Estimates for ideal, clean interfaces

{"compound": "CoSi (111) (P213)/6H SiC (0001)A interface", "method": "surrogate r²SCAN+rVV10", "remark": "this method failed a lab check: work of separation", "work of separation W_sep [J m⁻²]": 5.12}
{"compound": "Ti(0001) on CoSi(001) (FeSi structure)", "method": "surrogate r²SCAN+rVV10", "remark": "this method has passed no lab check, and failed one on pairs that react", "work of separation W_sep [J m⁻²]": 4.62}